{"formula": "AlLa2AsN4(101)", "sg": "P1, no. 1", "xc": "ML-r2SCAN meta-GGA", "surface energy [J/m²]": 1.03}
{"formula": "Al2CTe(112)", "sg": "I-42d, no. 122", "xc": "ML-r2SCAN meta-GGA", "surface energy [J/m²]": 1.08}